* tetragonal MnHfSb2O8 [I-4m2]: ML-r²SCAN+U and HSE06 static dielectric constant 15.0
* orthorhombic NbSrO3F [Pna2_1]: an ML model of an optimally tuned hybrid predicted band gap 5.57 eV
* trigonal Al2Li3O4 [P-3m1]: ML-r²SCAN+U predicted band gap 0.00 eV
* TiN(110) contact to single-layer GaTe: ML-r²SCAN+rVV10 with HSE06 band edges (remark: this method failed a lab check) electron barrier 0.44 eV
* orthorhombic Sc2Eu3Sr4N3 [Pbca]: ML-PBEsol formation energy -0.67 eV per atom
* LaMg2GaO5 [Pmc21]: ML-r2SCAN electronic permittivity by r2SCAN 3.81
* NiTeO4 [P21/c]: ML-HSE06 predicted band gap 2.56 eV
* Pd2SeS [P-4m2], (001) surface: ML-r2SCAN adsorption energy of O by r2SCAN 1.85 eV
* NiRuZnGe [Pmmm], (112) surface: ML-r2SCAN work function 4.83 eV
* tetragonal AgTe(100) slab [P4_2/m]: ML-r2SCAN surface energy 0.18 J/m²
* tetragonal Ir2NaSi2(103) slab [I4/mmm]: ML-RPBE adsorption energy of N by RPBE 0.07 eV
* orthorhombic sodium selenide(100) slab [Pnma]: ML-r²SCAN+rVV10 surface energy 0.44 J/m²